Estimates for ideal, clean interfaces

Crystal, Theory, Remark, Result
α-CaF2 (111)/tetragonal LuPO4 (100) junction, surrogate r2SCAN+rVV10, -, work of separation per unit area 1.1 J/m²
hexagonal Sc5Si3 (10-10)/MAX-phase Zr2InN (0001) junction, surrogate r2SCAN+rVV10, -, work of separation per unit area 3.5 J/m²
R-3m RbSmS2(0001) on P-3m1 SrMg2N2(0001), surrogate r2SCAN+rVV10, -, work of separation per unit area 0.2 J/m²
orthorhombic Ru5Si3 (010)/hexagonal CuS (0001) junction, surrogate r2SCAN+rVV10, -, work of separation per unit area 2.1 J/m²
I4/mcm Co2B(211) on Fm-3m CoSi2(110), surrogate r2SCAN+rVV10, -, work of separation per unit area 4.4 J/m²
A15 Cr3Si (111)/orthorhombic Cu3Sn (021) junction, surrogate r2SCAN+rVV10, -, work of separation per unit area 3.4 J/m²
trigonal CaMg2Sb2 (0001)/β-Li3Sb (111) junction, surrogate r2SCAN+rVV10, -, work of separation per unit area 1.2 J/m²
Li-terminated γ-LiAlO2-structured LiAlO2 (101) with a Pb (001) overlayer, surrogate r2SCAN+rVV10, this method failed a lab check: a work of adhesion's change between two substrates, interface separation energy 0.3 J/m²
tetragonal NbPd3 (001)/hexagonal Cd (0001) junction, surrogate r2SCAN+rVV10, -, work of separation per unit area 2.5 J/m²
rutile-structured IrO2 (110) with a CoAl (110) overlayer, surrogate r2SCAN+rVV10, "this method has passed no lab check, and failed one on pairs that react", interface separation energy 3.2 J/m²
hexagonal MgB2 (10-10)/cubic Mo3Ge (111) junction, surrogate r2SCAN+rVV10, -, work of separation per unit area 6 J/m²
Mg-terminated aluminium diboride-structured MgB2 (0001) with a TiAl (101) overlayer, surrogate r2SCAN+rVV10, "this method has passed no lab check, and failed one on pairs that react", interface separation energy 2.4 J/m²
orthorhombic Ru5Si3 (010)/orthorhombic InOF (100) junction, surrogate r2SCAN+rVV10, this method failed a lab check: work of separation, work of separation per unit area 2.2 J/m²
cubic ScAl3 (110)/hexagonal NbAu2 (10-10) junction, surrogate r2SCAN+rVV10, -, work of separation per unit area 3.5 J/m²
R-3c AlF3(0001) on R-3m RbLuSe2(0001), surrogate r2SCAN+rVV10, -, work of separation per unit area 0.4 J/m²
orthorhombic Pd3S (001)/tetragonal Ir3Si (110) junction, surrogate r2SCAN+rVV10, -, work of separation per unit area 3.2 J/m²